Learned estimates of DFT results for known or invented materials.

orthorhombic LaFeAl₄ [#51]
functional: ML-r²SCAN
room-temperature resistivity: 79 μΩ cm

Nb2O [P4/nmm]
functional: ML-PBEsol + SOC
room-temperature resistivity: 40.4 μΩ cm

tetragonal Nb₅Ni₄Sb₄ [#87]
functional: ML-r²SCAN
room-temperature resistivity: 77 μΩ cm

rhombohedral Na₈Sn [#167]
functional: ML-GGA-PBEsol
room-temperature resistivity: 21.0 μΩ cm

OsNbO3 [Pm-3m]
functional: ML-GGA-PBEsol
room-temperature resistivity: 23.0 μΩ cm

tetragonal YIn₄ [#139]
functional: ML-r²SCAN
room-temperature resistivity: 30.0 μΩ cm

trigonal CuGe₂Sb₂ [#164]
functional: ML-r²SCAN
room-temperature resistivity: 26.4 μΩ cm

CeTe8Ir5W4 [Pbcn]
functional: ML-r²SCAN
room-temperature resistivity: 137 μΩ cm

orthorhombic YBeGe [#62]
functional: ML-r²SCAN
room-temperature resistivity: 29.8 μΩ cm

trigonal La₂AgBi [#156]
functional: ML-r²SCAN
room-temperature resistivity: 130 μΩ cm

cubic LaAl₂P₃W [#227]
functional: ML-GGA-PBEsol
room-temperature resistivity: 92 μΩ cm

hexagonal Zr₇UIrC₆ [#187]
functional: ML-r²SCAN
room-temperature resistivity: 59 μΩ cm